Surrogate-model predictions

fcc Co(111) on orthorhombic Ru2Si(001) by ML-estimated r2SCAN+rVV10 => work of separation 3.97 J/m²
cubic LaRh2(111) on rhombohedral LaAlO3(0001) by ML-estimated r2SCAN+rVV10 (remark: this method failed a lab check: work of separation) => work of separation 1.77 J/m²
tetragonal WB(112) on A15 Cr3Si(100) by ML-estimated r2SCAN+rVV10 => work of separation 5.16 J/m²
Ag(111) on NbO(110) (niobium monoxide structure) by ML-estimated r2SCAN+rVV10 (remark: this method has passed no lab check, and failed one on pairs that react) => work of separation 2.11 J/m²
cubic Mo3Si(100) on tetragonal Na2HgO2(001) by ML-estimated r2SCAN+rVV10 (remark: this method failed a lab check: work of separation) => work of separation 2.04 J/m²
tetragonal AlInAs2(100) [zincblende (110)] on tetragonal BaTiO3(210) by ML-estimated r2SCAN+rVV10 => work of separation 0.93 J/m²
Pnma CoB(001) on Fm-3m ZrC(100) by ML-estimated r2SCAN+rVV10 => work of separation 3.15 J/m²
cubic CdS(110) on tetragonal Cu2S(101) by ML-estimated r2SCAN+rVV10 => work of separation 0.58 J/m²
Ce(001)/HfC(001) (rock salt type) interface by ML-estimated r2SCAN+rVV10 (remark: this method has passed no lab check, and failed one on pairs that react) => work of separation 2.58 J/m²
hexagonal Mg(10-11) on orthorhombic VB(010) by ML-estimated r2SCAN+rVV10 => work of separation 3.23 J/m²
P63/mmc V2AlC(0001) on Pnma IrSi(101) by ML-estimated r2SCAN+rVV10 => work of separation 4.87 J/m²
Heusler Co2FeSi(110) on cubic SrF2(110) by ML-estimated r2SCAN+rVV10 (remark: this method failed a lab check: work of separation) => work of separation 0.98 J/m²
tetragonal Mo2B(001) on hexagonal WC(10-10) by ML-estimated r2SCAN+rVV10 => work of separation 6.21 J/m²
hexagonal AuSn(0001) on hexagonal Cr2AlC(0001) by ML-estimated r2SCAN+rVV10 => work of separation 3.31 J/m²
P-4m2 Si3Ge(110) [diamond structure (100)] on Fd-3m MgIn2S4(100) by ML-estimated r2SCAN+rVV10 => work of separation 1.58 J/m²
orthorhombic Cu2SnTe3(121) on rhombohedral Bi2Te2Se(0001) by ML-estimated r2SCAN+rVV10 (remark: this method failed a lab check: work of separation) => work of separation 0.26 J/m²
tetragonal Ir3Si(001) on hexagonal WC(10-10) by ML-estimated r2SCAN+rVV10 => work of separation 4.77 J/m²
fcc Au(110) on cubic LaB6(111) by ML-estimated r2SCAN+rVV10 => work of separation 1.82 J/m²
orthorhombic Sc2Te3(001) on tetragonal CdSnP2(110) by ML-estimated r2SCAN+rVV10 => work of separation 1.01 J/m²
P63/mmc Ti(0001) on Pm-3m Ni3Si(100) by ML-estimated r2SCAN+rVV10 => work of separation 5.82 J/m²
P-3m1 MgCl2(0001) on Fddd Sc2S3(001) by ML-estimated r2SCAN+rVV10 => work of separation 0.24 J/m²
fcc Th(110) on rhombohedral Al2O3(01-12) by ML-estimated r2SCAN+rVV10 (remark: this method failed a lab check: work of separation) => work of separation 1.33 J/m²
hexagonal Ho(0001) on hexagonal Zn(0001) by ML-estimated r2SCAN+rVV10 => work of separation 2.34 J/m²
hexagonal Hf(0001) on oP10-CrB4(101) by ML-estimated r2SCAN+rVV10 => work of separation 5.19 J/m²
Im-3m Na(110) on Fd-3m Bi2Sn2O7(110) by ML-estimated r2SCAN+rVV10 (remark: this method failed a lab check: work of separation) => work of separation 1.51 J/m²
tetragonal Pd4Se(100) on orthorhombic Pd3B(001) by ML-estimated r2SCAN+rVV10 => work of separation 3.3 J/m²
orthorhombic Co2Si(100) on rhombohedral HgIn(01-12) by ML-estimated r2SCAN+rVV10 => work of separation 2.66 J/m²
tetragonal Zr5Te4(100) on orthorhombic CaAg(001) by ML-estimated r2SCAN+rVV10 => work of separation 0.9 J/m²
cubic ScAs(100) on tetragonal ZnSnP2(100) by ML-estimated r2SCAN+rVV10 (remark: this method failed a lab check: work of separation) => work of separation 0.66 J/m²
hexagonal FeSn(10-10) on TiO2(101) (I41/amd) by ML-estimated r2SCAN+rVV10 (remark: this method failed a lab check: work of separation) => work of separation 0.62 J/m²
β-Ta2N(10-10) on orthorhombic AlGaN2(100) [wurtzite (11-20)] by ML-estimated r2SCAN+rVV10 (remark: this method failed a lab check: work of separation) => work of separation 3.74 J/m²
Fm-3m Co2MnSi(110) on P-6m2 MoC(10-10) by ML-estimated r2SCAN+rVV10 => work of separation 4.44 J/m²